Estimated by a model fitted to DFT

[ML-predicted r2SCAN+rVV10] film of tetragonal BaO2(110) on CaFe2O4-type SrY2O4(101): interfacial work of separation = 0.55 J/m^2
[ML-predicted r2SCAN+rVV10] film of L10 MnPt(101) on monoclinic In2Ge2O7(110) (remark: this method failed a lab check: work of separation): interfacial work of separation = 1.59 J/m^2
[ML-predicted r2SCAN+rVV10] film of orthorhombic RuSb2(110) on orthorhombic LaScO3(100): interfacial work of separation = 0.68 J/m^2
[ML-predicted r2SCAN+rVV10] film of CsCl-type PrHg(111) on cubic YIr2(111): interfacial work of separation = 3.93 J/m^2
[ML-predicted r2SCAN+rVV10] film of tetragonal TiSb2(112) on L12 HfIr3(111): interfacial work of separation = 3.48 J/m^2
[ML-predicted r2SCAN+rVV10] film of cubic ThN(100) on orthorhombic SrHfO3(010) (remark: this method failed a lab check: work of separation): interfacial work of separation = 1.62 J/m^2
[ML-predicted r2SCAN+rVV10] film of cubic LuPd(111) on cubic ScPt3(100): interfacial work of separation = 4.22 J/m^2
[ML-predicted r2SCAN+rVV10] film of tetragonal Zr2Si(101) on β-BaCu4S3(010) (remark: this method failed a lab check: work of separation): interfacial work of separation = 1.81 J/m^2